* URh3B (uranium rhodium boride) (Pm-3m, No. 221): ML-PBEsol bulk resistivity at room temperature 37.9 μΩ·cm
* MgAu2C (magnesium gold carbide) (P63/mmc, No. 194): ML-PBEsol+SOC bulk resistivity at room temperature 15.2 μΩ·cm
* Zr4Mg2O (zirconium magnesium oxide) (C2/m, No. 12): ML-PBEsol bulk resistivity at room temperature 63 μΩ·cm
* ZrGa8Ge4 (zirconium gallium germanide) (Pm, No. 6): ML-r2SCAN bulk resistivity at room temperature 47 μΩ·cm
* SmPdGe3 (samarium palladium germanide) (Cmmm, No. 65): ML-r2SCAN bulk resistivity at room temperature 34.5 μΩ·cm
* Ba2Mg8In5Ga3Au2 (R3m, No. 160): ML-r2SCAN bulk resistivity at room temperature 32.0 μΩ·cm
* La2Si6OsRh (Cm, No. 8): ML-r2SCAN bulk resistivity at room temperature 46.1 μΩ·cm
* TbPdFe (P-62m): ML-r2SCAN bulk resistivity at room temperature 72 μΩ·cm
* YPdSb2 (yttrium palladium antimonide) (P4/nmm, No. 129): ML-PBEsol+SOC bulk resistivity at room temperature 49 μΩ·cm
* intermetallic TmPt2Al (P63/mmc, No. 194): ML-r2SCAN bulk resistivity at room temperature 20.1 μΩ·cm
* Hf3Zr2P2 (hafnium zirconium phosphide) (P213, No. 198): ML-r2SCAN bulk resistivity at room temperature 116 μΩ·cm
* Pt4CO (Pnc2, No. 30): ML-r2SCAN bulk resistivity at room temperature 26.1 μΩ·cm
* Hf2ZrN2 (hafnium zirconium nitride) (C2/m, No. 12): ML-PBEsol bulk resistivity at room temperature 31.3 μΩ·cm
* Mn3C (P6322): ML-r2SCAN bulk resistivity at room temperature 68 μΩ·cm
* PrFeCoSi2 (praseodymium iron cobalt silicide) (I-4m2, No. 119): ML-r2SCAN bulk resistivity at room temperature 16.8 μΩ·cm
* MgAu5P (magnesium gold phosphide) (P4/mmm, No. 123): ML-r2SCAN bulk resistivity at room temperature 14.5 μΩ·cm
* Sc7Si2AsSe (Ibam, No. 72): ML-r2SCAN bulk resistivity at room temperature 121 μΩ·cm
* Ca2CuAs2 (calcium copper arsenide) (C2/m, No. 12): ML-r2SCAN bulk resistivity at room temperature 84 μΩ·cm
* SrPdBi (P213): ML-PBEsol bulk resistivity at room temperature 65 μΩ·cm
* NbBeB2 (P-31m): ML-r2SCAN bulk resistivity at room temperature 11.7 μΩ·cm
* Zr2Rh3Si (zirconium rhodium silicide) (P63/mmc, No. 194): ML-PBEsol bulk resistivity at room temperature 46 μΩ·cm
* ordered ThSe0.8S0.2 (R-3m, No. 166): ML-PBEsol bulk resistivity at room temperature 30.8 μΩ·cm
* La24CoAg4Pd2Pt2 (C2/m, No. 12): ML-PBEsol bulk resistivity at room temperature 182 μΩ·cm
* EuPtSi3 (europium platinum silicide) (I4mm, No. 107): ML-PBEsol bulk resistivity at room temperature 26.1 μΩ·cm
* HfZr2Ti16Rh3N16 (P-3m1, No. 164): ML-r2SCAN bulk resistivity at room temperature 65 μΩ·cm
* Ta3B (Cmcm): ML-r2SCAN bulk resistivity at room temperature 24.3 μΩ·cm
* intermetallic YRh6Hf4 (P-6m2, No. 187): ML-PBEsol bulk resistivity at room temperature 48 μΩ·cm
* Cr9Ru4 (R-3m): ML-r2SCAN bulk resistivity at room temperature 88 μΩ·cm
* ordered ZrSb0.5As0.5 (P63/mmc, No. 194): ML-r2SCAN bulk resistivity at room temperature 31.7 μΩ·cm
* LaCu2 (P6/mmm): ML-r2SCAN bulk resistivity at room temperature 24.9 μΩ·cm
* Fe5Zn3 (R-3m): ML-r2SCAN bulk resistivity at room temperature 13.8 μΩ·cm
* ScV3Be4Ge3Si (P-6m2, No. 187): ML-r2SCAN bulk resistivity at room temperature 38.9 μΩ·cm